compound & symmetry & system & functional & remark & result \\
\hline
MgAl2O4 & Cmcm & Ni on Mg's site & ML-DD-RSH-CAM & further charges may be stable & charge-state transition level (0/-) referenced to the VBM 6.96 eV \\
ordered ZnGe0.5Si0.5N2 & I-4 & substitutional aluminum impurity at the zinc site (Al_Zn) & ML-HSE & further charges may be stable & charge-state transition level (+/0) referenced to the VBM 3.99 eV \\
AsCsFe3O10V & C2/c & - & ML-r²SCAN+U and HSE06 & - & static dielectric constant ε0 12.6 \\
Br4H16P10Se & C2/c & - & ML-r²SCAN+rVV10 & - & ΔHf -0.22 eV per atom \\
Ti3Ga on 6H-SiC(0001) & - & - & ML-r²SCAN with HSE06 band edges & this method failed a lab check & n-SBH 0.70 eV \\
Al2Se3 & Cc & substitutional titanium impurity at the aluminum site (Ti_Al) & ML-DD-RSH-CAM & further charges may be stable & charge-state transition level (0/-) referenced to the VBM 2.14 eV \\
BaPd2Se3 & P212121 & interstitial Pd & ML-r²SCAN+rVV10 with HSE06 band edges & further charges may be stable & charge-state transition level (+/0) referenced to the VBM 0.48 eV \\
β-Al1.25Ga0.75O3/β-Ga2O3 on β-Al0.25Ga1.75O3(−201) & - & - & an ML model of a dielectric-dependent hybrid+SOC & this method failed a lab check & conduction band lineup (second layer measured from the first layer) -1.06 eV \\